Interstitial H in BaAgSeF (P4/nmm) (in the growth that favours it most) was studied in ML-r²SCAN with HSE06 band edges (remark: further charges may be stable), where its E_form (E_F at midgap) equals 1.95 eV.